All results below come from a machine-learned surrogate that estimates what the named method would give; none is a calculation or measurement. Some random noise has been added.

The entry for a defect pair in SiGe, ordered as zinc blende (the real alloy is random) with a single Cu atom replacing Ge next to Ni substituting for Ge records the surrogate HSE06 neutral-pair binding energy as 0.27 eV.
For a system consisting of the first-neighbour pair formed by an interstitial Au atom and the Br-on-Si substitution in SiGe, ordered as zinc blende (the real alloy is random) (remark: all defects neutral), the surrogate HSE06 defect-pair binding energy is about 2.39 eV.
When Br on the Ge sublattice directly beside one Ta atom in place of a host Ge atom in SiGe, ordered as zinc blende (the real alloy is random) is treated with surrogate HSE06, the pair stabilization energy (energy saved by combining two neutral defects into a neutral complex) is 1.2 eV.
The surrogate HSE06 number for the pair binding energy of Si containing the Fe_i defect and Mg occupying one Si site as nearest neighbours (remark: all defects neutral) is about 1.7 eV.
In surrogate HSE06, the neutral complex binding energy associated with interstitial Hf and the Re_Ge substitutional defect on neighbouring sites in Ge (Fd-3m) is 2.0 eV.
Turning to the Zn_i defect paired with Zn at an interstitial site at nearest-neighbour distance in SiGe, ordered as zinc blende (the real alloy is random), the surrogate HSE06 pair dissociation energy (energy needed to split the neutral pair into isolated neutral defects) amounts to 1.0 eV.
Note on an interstitial Hf atom immediately neighbouring one B atom in an interstitial position in SiGe: pair binding strength (energy by which the neutral pair lies below its separate neutral constituents) with surrogate HSE06 is 2.1 eV.
